| Formula | Symmetry | System | Method | Remark | Result |
|---|---|---|---|---|---|
| Os6Ti2Y | P6/mmm | (10-12) slab | ML-PBEsol | - | surface energy 2.59 J/m2 |
| BaCuS2SeY | Cmcm | vacancy on the yttrium sublattice | ML-HSE06 | further charges may be stable | transition level above valence band (0/-1) 0.34 eV |
| ordered SrSnAs0.5P1.5 | C2 | (110) slab | ML-r²SCAN | - | surface energy 0.59 J/m2 |
| Fm-3m BaF2(111) on P-43m Cu3TaS4(110) | - | - | ML-r²SCAN+rVV10 with HSE06 band edges | - | valence offset (film less substrate) -4.18 eV |